# A fitted model's guesses for real and hypothetical materials (not calculations)

crystal  space group  system  functional  remark  result
KNa5P2  Immm  K on P's site  ML-DFT-HSE06  further charges may be stable  transition level above valence band (0/-1) 1.0 eV
chromium tantalum nitride (CrTa3N4)  P-6m2  N vacancy diffusion, path: the easiest  ML-r²SCAN on a learned potential's paths  -  migration barrier 3.3 eV
CuCrP2S6  Cm  Ni incorporated on the Cu sublattice, at the allowed chemical potentials that minimize its formation energy  ML-r²SCAN with HSE06 band edges  further charges may be stable  formation energy with Fermi level in mid gap 0.6 eV
strontium silver selenide (SrAg2Se2)  P-1  -  ML-r²SCAN and r²SCAN+rVV10  -  static dielectric constant 14
InCu2NbSe4  Ama2  -  ML-r²SCAN+rVV10  without LO-TO splitting  highest zone-center phonon frequency 323 cm⁻¹
CdAsP  P4_32_12  As vacancy diffusion, ion charge: 3, path: the easiest  ML-r²SCAN on a learned potential's paths  -  migration barrier 1.0 eV
intermetallic Pd3Pt4Al2  C2/m  -  ML-DFT-r2SCAN  -  plasma frequency 4.3 eV
Si–La–Ti–O glass (26.9 at.% Si, 6.9 at.% La, 0.69 at.% Ti and 65.52 at.% O)  -  -  ML-DFT-r2SCAN  a learned potential made the glass  estimated gap with tail states 4.2 eV
GaSb0.9375As0.0625–AlSb heterointerface, coherently strained to (001)-oriented InP  -  -  ML-HSE06+SOC  this method failed a lab check  electron barrier from the first layer into the second 0.0 eV
amorphous SiO2/HfO2 gate stack with 75% Ti–25% La oxide dipole layer  -  -  ML-DFT-r2SCAN  a learned potential made the glass; this method failed a lab check; the HfO2 is largely crystalline  threshold shift -0.22 V
Tl(0001) [P6_3/mmc]/TiS2(0001) [P-3m1] interface  -  -  ML-r²SCAN+rVV10 with HSE06 band edges  this method failed a lab check  electron barrier 0.3 eV
Si3Te5Se  P2_1/c  C incorporated on the Te sublattice  ML-DFT-HSE06  further charges may be stable  transition level above valence band (0/-1) 0.8 eV
Ti5C4N  R-3m  neutral C vacancy, μ_C at the C-rich limit  ML-DFT-r2SCAN  -  formation energy 0.5 eV
calcium tantalum nitride (Ca6Ta7N14)  R-3  (01-12) facet  ML-DFT-r2SCAN  -  surface energy 1.1 J/m²
K2Ru3O8  C2/m  -  ML-GW (G0W0 from r²SCAN)  -  estimated band gap 1.1 eV
Y12Zn24Cu9Ge22Ru4  C2  -  ML-DFT-r2SCAN  -  plasma energy in r2SCAN 2.1 eV
film of Be0.6Ta0.4O1.6 on 4H-SiC  -  -  ML-r²SCAN with hybrid band edges  a learned potential made the glass; this method failed a lab check  electron barrier 0.6 eV
SiAs glass (atomic ratio Si:As = 42:58)  -  -  ML-DFT-r2SCAN  a learned potential made the glass  static dielectric constant 12
Y4Ge3O12  P1  (010) facet, from the bulk band edges  ML-DFT-HSE06  -  ionization potential 7.7 eV
Ho(10-11) [P6_3/mmc]/BP(111)B [F-43m] junction  -  -  ML-r²SCAN+rVV10  this method failed a lab check  work of separation 3.7 J/m²
amorphous Si62Y22Al16 oxide  -  -  ML-r²SCAN with HSE06's shift  a learned potential made the glass; this method failed a lab check  estimated Tauc gap 6.6 eV
radium yttrium copper selenide (RaYCuSe3)  Cmcm  -  ML-r²SCAN+rVV10  -  hole mass 0.8 m_e
scandium cobalt oxide (ScCo2O2)  I4_1/amd  (100) facet  ML-r²SCAN+U  -  ionization potential 3.9 eV
Ta5CrSb2  I4/mcm  -  ML-DFT-r2SCAN  -  estimated band gap 0.0 eV